| formula | symmetry | case | theory | remark | E<sub>CBM</sub> - E(-1/0) [eV] |
|---|---|---|---|---|---|
| Al<sub>2</sub>BiSb | #122 | Si<sub>Al</sub> center | ML-HSE06 | further charges may be stable | 0.0 |
| SrCo2O4 | Pnma | interstitial Co | ML-r2SCAN with HSE06 band edges | further charges may be stable | 0.8 |